Formula  Space group  System  Theory  Remark  Result
interface between Cd(0001) and Mo₅Si₃(101) (W5Si3 type)  -  -  ML-r2SCAN+rVV10  this method failed a lab check  W_sep 2.03 J/m²
amorphous Ca2Y2O5 on GaN  -  -  ML-r2SCAN with hybrid band edges  a learned potential made the glass; this method failed a lab check  ΔEc (Ca₂Y₂O₅ minus GaN) 1.29 eV
ScSrSe  No. 139  -  ML-r2SCAN  -  estimated band-gap energy 0.00 eV
lithium zinc phosphide  No. 19  -  ML-r2SCAN  without LO-TO splitting  highest-frequency Γ mode without LO–TO splitting 397 cm⁻¹
ZnMoTaHf  No. 99  -  ML-r2SCAN  -  B0 161 GPa
amorphous Ge35Ga15Si8Se42  -  -  ML-r2SCAN+D3  a learned potential made the glass  energy of formation per atom -0.20 eV per atom
Zn₂Sc₄Zr₆C₃N₃  No. 8  -  ML-PBEsol  -  estimated band-gap energy 0.00 eV
Rh₈DyLi₃Sb₄  No. 123  -  ML-r2SCAN  -  shear modulus 58 GPa
Ti4Mo3Rh  Pmmm  (015) surface  ML-r2SCAN  -  work function 4.01 eV
K(110) on Sr-ended SrHfO3(010) (orthorhombic perovskite structure)  -  -  ML-r2SCAN+rVV10  this method failed a lab check  W_sep 0.41 J/m²
Li₄O₃H₃I  No. 1  -  ML-r2SCAN  without LO-TO splitting  highest-frequency Γ mode without LO–TO splitting 3659 cm⁻¹
P-3m1 MgBr2(0001) on F-43m ZnS(110)  -  -  ML-r2SCAN+rVV10 with HSE06 band edges  -  valence band offset of MgBr₂ with respect to ZnS -1.20 eV